Estimates, from a fitted model

# room-temperature ML-estimated a-axis lattice constant for DyMgAgP2 (space group P-3m1)
value = '4.111 Å'

Bear in mind that RbS₂ has an ML-estimated T_m of 769 K.